However they are worded, all statements below give machine-learned estimates of the named method's results, not calculations or measurements. Some random noise has been added.

The pair binding energy for neutral defects (energy released on pairing) for a pair made of a Te vacancy and an interstitial Au atom (V_{Te}–Au_{i}) in CdTe, according to ML-estimated HSE06, is 2.43 eV.
The ML-estimated r2SCAN value of the solute segregation energy (energy with the dopant at its preferred interface site less that with it in the semiconductor) for Te occupying one Si site in the interfacial region of NbIr/SiGe(001) (remark: an idealized interface) is about -1.8 eV.
With exchange and correlation described by ML-estimated r2SCAN+rVV10, the relaxed work of separation for a film of tin(100) on α-cristobalite-type silica(111) with 7.6 atoms of O per square nanometre at the interface (remark: this method failed a lab check: a work of adhesion's change between two substrates) is 0.8 J/m^2.
Within ML-estimated r2SCAN, the segregation energy per atom (most stable interface position minus a position inside the semiconductor) for one Mg atom in place of a host Ge atom at the interface of yttrium monosilicide (CrB type) on germanium(110) (remark: an idealized interface) comes to about -1.32 eV.
Density functional theory with ML-estimated HSE06 puts the incremental interstitial binding energy for a vacancy with two In on neighbouring lattice sites in silicon (Si) after capturing an extra S atom between lattice sites (remark: all defects neutral) at 4.6 eV.
Estimated binding energy E_b for neutral pair from neutral constituents (positive means attraction) for Ba on Si's site next to Y on Si's site in zinc-blende SiGe (F-43m, an ordered alloy) (ML-estimated HSE06): about 1.7 eV.
